Approximate values: calculated results with some random noise added.

Approximate HSE06 puts the binding energy (positive if they attract) (between neutral defects) for a vacancy of S next to a vacancy of W in 2H-WS2 (P63/mmc) at 2.45 eV.
For a (11-24) grain boundary in ruthenium with carbon occupying interstitial position 3, the segregation energy per defect expected from approximate r²SCAN (Ansatz, on a learned potential's structure, mesh ang: 32) is about -0.3 eV.
Property: binding energy (positive if they attract) (Fermi level at mid-gap); system: Ge on Si's site next to O on C's site in 4H-SiC (P63mc); approximate HSE06 value: -0.14 eV.
Within the approximate HSE06 approximation, the segregation energy (from the interior of Si0.75Ge0.25) for interstitial bromine at the interface of silicon grown on (001)-oriented Si0.75Ge0.25 (1.66×10¹⁴ cm⁻²) (remark: the alloy is an ordered stand-in) takes the value 0.04 eV.
As for an Al0.0625Ga0.9375As0.125Sb0.875/Ga0.0625In0.9375As heterostructure on InAs(001), the electron barrier from the first layer into the second with approximate HSE06 + SOC comes out at about -1.0 eV.
Q: What is the approximate r2SCAN migration barrier (in all three dimensions) for diffusion of the Cl_O-v_O complex in tetragonal SnO2 (P42/mnm, No. 136, rutile, charge state +3)? A: about 1.6 eV.
